Estimates for ideal, clean interfaces

compound & theory & remark & work of separation [J/m²] \\
\hline
Al (001)/TiSi$_{2}$ (111) (C49 type) & surrogate r2SCAN+rVV10 & this method has passed no lab check, and failed one on pairs that react & 1.9 \\
SrN$_{2}$O$_{6}$ (110)/ErNiSb (110) interface & surrogate r2SCAN+rVV10 & - & 1.06 \\